Estimates for ideal, clean interfaces

Formula, Method, Remark, Work of separation [J/m²]
Pmmn RuB2(100) on F-43m InSb(111)A, ML-estimated r²SCAN+rVV10, this method failed a lab check: work of separation, 1.62
C2/m BiSe2(10-1) on R-3m NaYS2(10-11), ML-estimated r²SCAN+rVV10, -, 0.94
rhombohedral LaCuO3(01-12)/trigonal BaSb2O6(10-12), ML-estimated r²SCAN+rVV10, this method failed a lab check: work of separation, 1.48
L12 ThRh3(110)/L-Mg2NF(001), ML-estimated r²SCAN+rVV10, this method failed a lab check: work of separation, 2.13
antifluorite K2Te(110)/orthorhombic Ag2SeO4(011), ML-estimated r²SCAN+rVV10, -, 1.06
Im-3m W(110) on P-3m1 MgCl2(0001), ML-estimated r²SCAN+rVV10, this method failed a lab check: work of separation, 0.18
orthorhombic InS(100)/tetragonal ThOSe(001), ML-estimated r²SCAN+rVV10, -, 0.44
cubic CoSi(111)/cuprite Cu2O(111), ML-estimated r²SCAN+rVV10, this method failed a lab check: work of separation, 2.18
cubic Ba3SnO(110)/orthorhombic ZrGe2(010), ML-estimated r²SCAN+rVV10, -, 1.35
hexagonal Zr(0001)/cubic LaRu2(100), ML-estimated r²SCAN+rVV10, -, 4.02
Au(111)–LaScO3(010) interface, ML-estimated r²SCAN+rVV10, this method failed a lab check: a work of adhesion's change between two substrates, 1.14
CsCl-type LiTl(111)/rock-salt HgPo(100), ML-estimated r²SCAN+rVV10, -, 1.29
tetragonal Ta2Si(101)/perovskite Ti3AlC(100), ML-estimated r²SCAN+rVV10, -, 4.07
Co(0001)–C54-structured TiSi2(001) interface, ML-estimated r²SCAN+rVV10, "this method has passed no lab check, and failed one on pairs that react", 4.36
orthorhombic FeSe2(101)/cubic ZnGa2O4(100), ML-estimated r²SCAN+rVV10, -, 1.51
hexagonal NbN(10-10)/tetragonal Pd4Se(110), ML-estimated r²SCAN+rVV10, -, 2.23
orthorhombic SrNbO3(010)/L10 NbIr(110), ML-estimated r²SCAN+rVV10, -, 3.82
orthorhombic NiSi(001)/orthorhombic SrSn(010), ML-estimated r²SCAN+rVV10, -, 1.61
cubic KCl(110)/tetragonal GeO2(110), ML-estimated r²SCAN+rVV10, -, 0.71
hexagonal VB2(10-12)/hexagonal Ru(10-11), ML-estimated r²SCAN+rVV10, -, 4.89
orthorhombic SrCaGe(001)/hexagonal MoS2(0001), ML-estimated r²SCAN+rVV10, -, 0.77
TiAl(101)–Li-terminated LiAlO2(101) interface, ML-estimated r²SCAN+rVV10, this method failed a lab check: a work of adhesion's change between two substrates, 1.14
hexagonal AuSn(0001)/cubic LuMg(100), ML-estimated r²SCAN+rVV10, -, 3.87
fcc Rh(111)/L12 VIr3(110), ML-estimated r²SCAN+rVV10, -, 5.03
tetragonal TiGa3(112)/hexagonal WC(10-10), ML-estimated r²SCAN+rVV10, -, 3.09
α-Pt2Si(100)/tetragonal ZrAl3(101), ML-estimated r²SCAN+rVV10, -, 3.45
Fm-3m Au(110) on P21/c MoO2(100), ML-estimated r²SCAN+rVV10, -, 1.15
B2 ErMg(111)/hexagonal K3Bi(0001), ML-estimated r²SCAN+rVV10, this method failed a lab check: work of separation, 0.77
hexagonal ScB2(0001)/AlB2-type YSi2(11-20), ML-estimated r²SCAN+rVV10, -, 3.28
Cu3Au(111)–rutile-structured GeO2(110) interface, ML-estimated r²SCAN+rVV10, this method failed a lab check: a work of adhesion's change between two substrates, 1.1
F-43m InP(100) on Cmce BaB2Se6(001), ML-estimated r²SCAN+rVV10, -, 0.29
tetragonal FeNi(001)/scheelite-type CaZnF4(001), ML-estimated r²SCAN+rVV10, this method failed a lab check: work of separation, 1.1